Estimates, from a fitted model

ML-estimated volume modulus [gigapascals]:
CeAl0.03In2.97 = 67
TbCoPO = 125
Os2Bi6Fe3O16 = 102
Te2W0.3Ni0.7 = 43.7
ZrSb4Br2N6 (P2_12_12_1, #19) = 36.8
Tb3Li14Cs2S14 = 39.4
PdAl2O5 = 197
Li2IrNaO6 = 66
MnLu2C = 93
Co8Eu2Si3 = 133
BiCdSe4 = 41.2
ZrEu2SrAs4 = 53
CuP = 99
TaBrCr2O8 = 32.2
Er0.28Gd0.72VO4 = 126
Ag6Zn2Mg2Se7 = 52